Surrogate-model predictions

We ran estimated HSE06 hybrid DFT on a complex of fluorine incorporated on the tellurium sublattice and scandium incorporated on the cadmium sublattice in CdTe (remark: shallow levels aren't counted) and found that its (2+/0) level relative to the valence band maximum is 1.08 eV.
We ran surrogate HSE06 hybrid DFT on a complex of fluorine incorporated on the carbon sublattice and the chromium interstitial in 4H-SiC (remark: shallow levels aren't counted) and found that its (3+/2+) level relative to the valence band maximum is 0.44 eV.
We ran ML-HSE06 hybrid DFT on In on Zr's site next to S on O's site in monoclinic ZrO2 (P21/c) (remark: shallow levels aren't counted) and found that its (3+/+) level relative to the valence band maximum is 1.7 eV.
When a complex of a substitutional tin dopant and the chromium interstitial in Ge is calculated with estimated HSE06 hybrid DFT (remark: shallow levels aren't counted), the (2+/+) level relative to the valence band maximum is 0.09 eV.
When B on In's site next to a vacancy of P in zinc-blende InP (F-43m) is calculated with ML-estimated HSE06 hybrid DFT (remark: shallow levels aren't counted), the (3+/+) level relative to the valence band maximum is 0.37 eV.
When a complex of carbon incorporated on the nitrogen sublattice and rhenium incorporated on the gallium sublattice in GaN is calculated with ML-estimated HSE06 hybrid DFT (remark: shallow levels aren't counted), the (+/0) level relative to the valence band maximum is 2.33 eV.
When a complex of manganese incorporated on the hafnium sublattice and a hafnium vacancy in HfZrO4 (Pc) (atomically ordered alloy) is calculated with surrogate HSE06 hybrid DFT (remark: shallow levels aren't counted), the (−/2−) level relative to the valence band maximum is 1.92 eV.
We ran ML-predicted HSE06 hybrid DFT on a complex of lutetium incorporated on the hafnium sublattice and a hafnium vacancy in baddeleyite-type HfO2 (remark: shallow levels aren't counted) and found that its (−/3−) level relative to the valence band maximum is 2.18 eV.
When a complex of carbon incorporated on the oxygen sublattice and niobium incorporated on the silicon sublattice in quartz (SiO2) (P3_221) is calculated with surrogate HSE06 hybrid DFT (remark: shallow levels aren't counted), the (0/−) level relative to the valence band maximum is 4.54 eV.
We ran ML-HSE06 hybrid DFT on a complex of a substitutional germanium dopant and a substitutional manganese dopant in diamond (C) (remark: shallow levels aren't counted) and found that its (3+/2+) level relative to the valence band maximum is 0.06 eV.
We ran ML-estimated HSE06 hybrid DFT on a complex of rhenium incorporated on the hafnium sublattice and titanium incorporated on the hafnium sublattice in HfSiO4 (I4_1/amd) (remark: shallow levels aren't counted) and found that its (0/−) level relative to the valence band maximum is 4.22 eV.
We ran ML-estimated HSE06 hybrid DFT on a complex of arsenic incorporated on the zinc sublattice and phosphorus incorporated on the tellurium sublattice in ZnTe (remark: shallow levels aren't counted) and found that its (0/2−) level relative to the valence band maximum is 1.55 eV.
We ran estimated HSE06 hybrid DFT on a complex of calcium incorporated on the indium sublattice and scandium incorporated on the indium sublattice in bixbyite In2O3 (Ia-3) (remark: shallow levels aren't counted) and found that its (0/−) level relative to the valence band maximum is 0.89 eV.
When a complex of carbon incorporated on the nitrogen sublattice and yttrium incorporated on the boron sublattice in hexagonal BN is calculated with estimated HSE06 hybrid DFT (remark: shallow levels aren't counted), the (2+/+) level relative to the valence band maximum is 0.29 eV.
When a complex of beryllium incorporated on the silicon sublattice and the iron interstitial in beta-Si3N4 (P6_3/m) is calculated with ML-HSE06 hybrid DFT (remark: shallow levels aren't counted), the (+/0) level relative to the valence band maximum is 0.94 eV.
We ran surrogate HSE06 hybrid DFT on a complex of calcium incorporated on the titanium sublattice and tellurium incorporated on the oxygen sublattice in antiferrodistortive SrTiO3 (remark: shallow levels aren't counted) and found that its (5+/4+) level relative to the valence band maximum is 0.21 eV.
When a complex of beryllium incorporated on the yttrium sublattice and an oxygen interstitial in cubic Y2O3 (Ia-3) is calculated with ML-predicted HSE06 hybrid DFT (remark: shallow levels aren't counted), the (−/3−) level relative to the valence band maximum is 2.5 eV.
We ran estimated HSE06 hybrid DFT on As on Al's site next to C on O's site in α-Al2O3 (R-3c) (remark: shallow levels aren't counted) and found that its (0/−) level relative to the valence band maximum is 5.34 eV.
We ran ML-HSE06 hybrid DFT on a complex of yttrium incorporated on the magnesium sublattice and an oxygen vacancy in MgO (remark: shallow levels aren't counted) and found that its (+/0) level relative to the valence band maximum is 5.73 eV.
We ran surrogate HSE06 hybrid DFT on Sn on Si's site next to interstitial vanadium (V, which isn't a vacancy) in diamond cubic Si (Fd-3m) (remark: shallow levels aren't counted) and found that its (+/0) level relative to the valence band maximum is 1.02 eV.
We ran ML-HSE06 hybrid DFT on a complex of beryllium incorporated on the titanium sublattice and gallium incorporated on the titanium sublattice in rutile TiO2 (P4_2/mnm) (remark: shallow levels aren't counted) and found that its (−/3−) level relative to the valence band maximum is 0.85 eV.
When a complex of arsenic incorporated on the lanthanum sublattice and a lanthanum vacancy in A-type La2O3 is calculated with surrogate HSE06 hybrid DFT (remark: shallow levels aren't counted), the (5−/7−) level relative to the valence band maximum is 4.87 eV.
When Ni on Ga's site next to O on P's site in zinc-blende GaP (F-43m) is calculated with ML-HSE06 hybrid DFT (remark: shallow levels aren't counted), the (0/2−) level relative to the valence band maximum is 1.83 eV.
We ran ML-HSE06 hybrid DFT on a complex of iodine incorporated on the arsenic sublattice and the potassium interstitial in GaAs (remark: shallow levels aren't counted) and found that its (3+/+) level relative to the valence band maximum is 0.92 eV.